Neural-network predictions for real and hypothetical materials (not simulated directly):

At the ML-r2SCAN+rVV10 level, cubic TiC (100) deposited on cubic SnTe (100) (remark: this method failed a lab check) shows a work of separation of 0.84 J/m².
According to ML-r2SCAN+rVV10, face-centered cubic Al (111) deposited on trigonal GeO2 (01-11), coincidence cell 2 (remark: this method failed a lab check) has a work of separation of 1.98 J/m².
According to ML-r2SCAN+rVV10, orthorhombic TiGe2 (001) deposited on cubic InAs (110) (remark: this method failed a lab check) has a work of separation of 1.17 J/m².
At the ML-r2SCAN+rVV10 level, Fm-3m VN(100) on Fm-3m Cu(111) (remark: this method failed a lab check) shows a work of separation of 1.83 J/m².
According to ML-r2SCAN+rVV10, Fm-3m Ca(100) on P213 PtAl(110) (remark: this method failed a lab check) has a work of separation of 2.55 J/m².
According to ML-r2SCAN+rVV10, rhombohedral Al4C3 (0001) deposited on tetragonal SnO2 (100) (remark: this method failed a lab check) has a work of separation of 1.25 J/m².
At the ML-r2SCAN+rVV10 level, tetragonal MgAs4 (100) deposited on orthorhombic PtSi (011) (remark: this method failed a lab check) shows a work of separation of 1.29 J/m².
At the ML-r2SCAN+rVV10 level, trigonal Mg3Sb2 (0001) deposited on hexagonal Pt2Ge (10-10), coincidence cell 3 (remark: this method failed a lab check) shows a work of separation of 2.07 J/m².
According to ML-r2SCAN+rVV10, monoclinic Pd7Se2 (10-1) deposited on trigonal CaMg2Bi2 (10-11) (remark: this method failed a lab check) has a work of separation of 1.69 J/m².
At the ML-r2SCAN+rVV10 level, body-centered cubic Nb (110) deposited on cubic ThO2 (111) (remark: this method failed a lab check) shows a work of separation of 1.52 J/m².
At the ML-r2SCAN+rVV10 level, cubic Ca (111) deposited on cubic AlAs (110) (remark: this method failed a lab check) shows a work of separation of 1.63 J/m².
At the ML-r2SCAN+rVV10 level, cubic ScPt (110) deposited on 413 MAX phase AlTi4N3 (0001) (remark: this method failed a lab check) shows a work of separation of 3.68 J/m².
At the ML-r2SCAN+rVV10 level, cubic ZnS (111)A deposited on cubic GaAs (111)A, coincidence cell 2 (remark: this method failed a lab check) shows a work of separation of 2.17 J/m².
At the ML-r2SCAN+rVV10 level, orthorhombic NiSi (001) deposited on cubic ZnTe (110) (remark: this method failed a lab check) shows a work of separation of 0.98 J/m².
According to ML-r2SCAN+rVV10, C49 ZrSi2 (010) deposited on cubic NbRuSb (110) (remark: this method failed a lab check) has a work of separation of 3.13 J/m².
According to ML-r2SCAN+rVV10, hexagonal Ti (0001) deposited on cubic RbBr (100) (remark: this method failed a lab check) has a work of separation of 0.55 J/m².
At the ML-r2SCAN+rVV10 level, trigonal TiSe2 (0001) deposited on cubic BaZrO3 (100) (remark: this method failed a lab check) shows a work of separation of 0.49 J/m².
At the ML-r2SCAN+rVV10 level, P21/m HfS3(001) on Fm-3m TaN(100) (remark: this method failed a lab check) shows a work of separation of 1.44 J/m².
According to ML-r2SCAN+rVV10, apatite Ca5P3O12F (10-11) deposited on trigonal MgI2 (0001) (remark: this method failed a lab check) has a work of separation of 0.25 J/m².
According to ML-r2SCAN+rVV10, orthorhombic RuB2 (110) deposited on ZrO2 (110) [P4_2/mnm] (remark: this method failed a lab check) has a work of separation of 1.43 J/m².
At the ML-r2SCAN+rVV10 level, M-fergusonite PrNbO4 (010) deposited on zircon-type HfSiO4 (101) (remark: this method failed a lab check) shows a work of separation of 1.49 J/m².
According to ML-r2SCAN+rVV10, hexagonal Sc2O2S (0001) deposited on cubic HfO2 (110) (remark: this method failed a lab check) has a work of separation of 1.86 J/m².
According to ML-r2SCAN+rVV10, orthorhombic PtGe (001) deposited on tetragonal TaRu (110) (remark: this method failed a lab check) has a work of separation of 3.47 J/m².
According to ML-r2SCAN+rVV10, face-centered cubic Pt (100) deposited on orthorhombic TiSi (001) (remark: this method failed a lab check) has a work of separation of 5.06 J/m².